Surrogate-model predictions

With ML-predicted HSE06, we obtain for O-site Te paired with an O interstitial in corundum (aluminium oxide) a binding energy (positive if they attract) (Fermi level at the conduction band's bottom) of 0.73 eV.
Calculations on Hf-site Be paired with O-site F in monoclinic hafnium dioxide with ML-predicted HSE06 yield a binding energy (positive if they attract) (between neutral defects) of 4.92 eV.